Estimates, from a fitted model

compound | ML-estimated bulk modulus [GPa]
Zr0.94Hf0.06C0.94 | 223
Nb0.63Mo0.37B2 | 285
F₄Ir | 31.6
Cr₃Ni₅ | 195
Cs2Se2S3 (P212121) | 11.6
Mn₂N | 144
SrCdP₄O₁₂ | 64
In1.17Ga0.83O3 | 194
B24Se5 | 147
HO₂Gd | 104
SrAs2Se4 | 26.5
Ce0.7Sm0.3O1.885 | 181
HfC0.485B0.485 (Fm-3m) | 208
Al0.09Fe0.91O2H | 135
Cd₄Be₃Ge₃TeO₁₂ | 106
Al₁₀Fe₂Eu | 95
Tl₃C | 43.4
BaTe₀.₇S₀.₃ | 36.0
rhombohedral RbCoS₂ (R3̄m, #166) | 40.9
B₆W | 269
V₂W₂O₉ | 137
MgHgSe2O6 (P21/c) | 43.8
Rb₂SeBr₆ | 16.1
YPt₃C | 187